Estimates for ideal, clean interfaces

rhombohedral PdCoO2(01-12) covered by cubic YAg(110) / surrogate r²SCAN+rVV10 / work of separation (WoS): 3.2 J/m2